# Predictions of a model fitted to DFT (not calculations)

ML-r2SCAN meta-GGA run on C₁₈H₁₇N₃OS in P1̄ finished: electronic contribution to the dielectric constant from r2SCAN = 3.10
ML-r2SCAN meta-GGA run on YTa₂Al₂₀ in Fd3̄m, one aluminum and one yttrium atom with their lattice sites swapped, charge: 0 finished: formation energy of a close antisite pair = 1.45 eV